Neural-network predictions

Task: estimate the ML-r²SCAN+rVV10 with HSE06 band edges result for P63/mmc Nd(0001) on Fm-3m MgO(100) (remark: this method failed a lab check; 4f levels left out).
Answer: Schottky barrier to the conduction band 2.02 eV

Q: What does ML-r2SCAN give for Ni4ZnAl3 (R3)?
A: The estimated band gap Eg is 0.00 eV.

Task: estimate the ML-r2SCAN result for the (0 1 0) face of CoPd2S2 (Ibam).
Answer: electron work function 5.05 eV

Task: estimate the ML-r2SCAN result for the (10-11) surface of ThAg2 (P6/mmm).
Answer: electron work function 3.48 eV

Task: estimate the ML-r²SCAN+rVV10 with HSE06 band edges result for SrS(100)/Sr2Ta2O7(010).
Answer: barrier height for holes going from SrS to Sr2Ta2O7 2.36 eV

Task: estimate the ML-r²SCAN+U result for CrCo6O12 (P-1).
Answer: estimated band gap Eg 0.65 eV

Q: What does ML-r²SCAN+rVV10 with HSE06 band edges give for Er2O2Se(01-11)/Sr3Ti2O7(001) (remark: 4f levels left out)?
A: The barrier height for holes going from Er2O2Se to Sr3Ti2O7 is 1.82 eV.

Q: What does ML-r2SCAN give for crystalline NbRe in contact with a-ZrO2 (remark: a learned potential made the glass)?
A: The unrelaxed work of separation is 3.41 J/m².